## Sc2B2S3O3 [Pnn2], temperature: 300
ML-r2SCAN results
mean κ_lat at 300 K with no phonon–isotope scattering (r2SCAN phonon BTE): 4.5 W/mK

## rhombohedral Lu6UO12, at 300 K
ML-r2SCAN results
isotopically pure κ_ph: 4.9 W/mK